Surrogate-model predictions

With ML-estimated r²SCAN+rVV10, we obtain for kagome CoSn (0001) grown on anti-ThCr2Si2-type Gd2BiO2 (103) an ideal work of separation (W_sep) of 1.75 J m-2.

With ML-estimated r²SCAN+rVV10, we obtain for I4/mcm V5Si3(100) on Fm-3m CaSe(100) (remark: this method failed a lab check: work of separation) an ideal work of separation (W_sep) of 1.42 J m-2.